Machine-learning estimates, not calculations

Crystal  Space group  System  Theory  Result
InGaZnO4 (IGZO)  P2/m, no. 10  K-Ca pair (K(Ga)–Ca(Zn)), ordered mixed crystal  ML-HSE  binding energy (positive if they attract) (Ca_Zn(0) + K_Ga(+2) → Ca_Zn–K_Ga(+2)) 0.24 eV
molybdenite (molybdenum disulfide)  P6_3/mmc, no. 194  K-Se pair (K(i)–Se(S))  surrogate HSE  binding energy (positive if they attract) (Se_S(0) + K_i(+1) → Se_S–K_i(+1)) -0.04 eV
diamond cubic Si  Fd-3m  C on Si's site next to interstitial Mn  ML-HSE  binding energy (positive if they attract) (Fermi level at mid-gap) 0.07 eV
α-quartz SiO2  P3221  C on O's site next to Sc on Si's site  ML-estimated HSE  binding energy (positive if they attract) (C_O(0) + Sc_Si(-1) → C_O–Sc_Si(-1)) -0.37 eV
Ge (germanium)  -  N-S pair (N(i)–S(Ge))  ML-estimated HSE  binding energy (positive if they attract) (S_Ge(0) + N_i(0) → S_Ge–N_i(0)) 1.42 eV
β-Si3N4  P63/m  Sn on Si's site next to interstitial H  ML-predicted HSE  binding energy (positive if they attract) (Fermi level at mid-gap) 0.14 eV
cubic indium oxide  -  Fe-Ge pair (Fe(i)–Ge(In))  ML-HSE  binding energy (positive if they attract) (Ge_In(+1) + Fe_i(+1) → Ge_In–Fe_i(+2)) -0.13 eV
HfO2  Pca21  As on Hf's site next to interstitial Be  surrogate HSE  binding energy (positive if they attract) (As_Hf(-3) + Be_i(0) → As_Hf–Be_i(-3)) 1.43 eV
monoclinic zirconia  -  N-Cu pair (N(O)–Cu(Zr))  ML-predicted HSE  binding energy (positive if they attract) (Cu_Zr(0) + N_O(+5) → Cu_Zr–N_O(+5)) 2.68 eV
GaAs (gallium arsenide)  -  W-N pair (W(Ga)–N(As))  ML-HSE  binding energy (positive if they attract) (Fermi level at mid-gap) 0.48 eV
GaN (gallium nitride)  -  Fe-Se pair (Fe(i)–Se(N))  ML-predicted HSE  binding energy (positive if they attract) (Se_N(+1) + Fe_i(0) → Se_N–Fe_i(+1)) 0.1 eV
4H-SiC  P63mc  Y on Si's site next to a vacancy of Si  ML-predicted HSE  binding energy (positive if they attract) (Y_Si(-1) + v_Si(-3) → Y_Si–v_Si(-4)) -0.42 eV
alpha-quartz GeO2  P3121  Mg on Ge's site next to Si on Ge's site  ML-HSE  binding energy (positive if they attract) (Mg_Ge(+1) + Si_Ge(0) → Mg_Ge–Si_Ge(+1)) 0.58 eV
ZnSe (zinc selenide)  -  Si-Mg pair (Si(Zn)–Mg(Zn))  ML-HSE  binding energy (positive if they attract) (between neutral defects) 0.2 eV
beta-gallium oxide  C2/m, no. 12  F-S pair (F(i)–S(O))  ML-predicted HSE  binding energy (positive if they attract) (Fermi level at the conduction band's bottom) 0.25 eV
theta-alumina  -  Na-Mg pair (Na(Al)–Mg(Al))  ML-HSE  binding energy (positive if they attract) (Mg_Al(0) + Na_Al(+1) → Mg_Al–Na_Al(+1)) 0.86 eV
anatase titanium dioxide  I4_1/amd, no. 141  vacancy-Se pair (Vac(Ti)–Se(O))  surrogate HSE  binding energy (positive if they attract) (between neutral defects) 2.99 eV
sinoite (disilicon dinitride oxide)  -  Hf-As pair (Hf(Si)–As(O))  estimated HSE  binding energy (positive if they attract) (As_O(-1) + Hf_Si(-1) → As_O–Hf_Si(-2)) -0.34 eV
wurtzite ZnO  P63mc  Ca on Zn's site next to P on O's site  ML-predicted HSE  binding energy (positive if they attract) (between neutral defects) -0.11 eV
HfZrO4 (HZO)  Pc, no. 7  Zn-Cu pair (Zn(Zr)–Cu(Zr)), ordered mixed crystal  estimated HSE  binding energy (positive if they attract) (Cu_Zr(+1) + Zn_Zr(0) → Cu_Zr–Zn_Zr(+1)) 1.08 eV
rhombohedral perovskite lanthanum aluminate  -  Ta-Ge pair (Ta(La)–Ge(Al))  ML-estimated HSE  binding energy (positive if they attract) (between neutral defects) 0.29 eV
alpha-beryllium oxide  -  Ga-Fe pair (Ga(O)–Fe(Be))  estimated HSE  binding energy (positive if they attract) (Fe_Be(0) + Ga_O(-2) → Fe_Be–Ga_O(-2)) 1.97 eV
zinc-blende SiGe  -  Sn-N pair (Sn(Ge)–N(Si)), ordered mixed crystal  ML-HSE  binding energy (positive if they attract) (N_Si(+1) + Sn_Ge(0) → N_Si–Sn_Ge(+1)) 0.47 eV
hexagonal boron nitride  -  Ni-Mg pair (Ni(i)–Mg(B))  estimated HSE  binding energy (positive if they attract) (Fermi level at the valence band's top) 0.99 eV